However they are worded, all statements below give machine-learned estimates of the named method's results, not calculations or measurements. Some random noise has been added.

In the ML-predicted HSE06 description of a vacancy decorated with two Se and one Al on adjacent substitutional sites in Si (Fd-3m), the overall cluster binding energy (all species neutral, positive when more stable than the fully separated parts) is 6.7 eV.
For the interstitial detachment energy (cost of moving the added interstitial far from the cluster, all species neutral) for an interstitial N atom trapped by a vacancy with one B on neighbouring lattice sites in Si (Fd-3m), the ML-predicted HSE06 value is 4.6 eV.
Note that the ML-predicted r2SCAN+rVV10 work of separation for the Pd(001)-on-B-ended Mo2B(001) (CuAl2 structure) interface carrying 0.56 ML of B (remark: this method has passed no lab check, and failed one on pairs that react) is 3.0 J/m².
This section concerns the Hf_i defect held at the dopant-decorated vacancy Se4V in Si (Fd-3m), whose attachment energy (one extra neutral interstitial joining a neutral cluster, positive if bound) in ML-predicted HSE06 is about 1.6 eV.
If ML-predicted r2SCAN is used for Hf5Si3 on SiGe(110) with a single O interstitial at the interface (remark: an idealized interface), the resulting segregation energy (dopant energy at the best interface site minus that inside the semiconductor) is -1.1 eV.
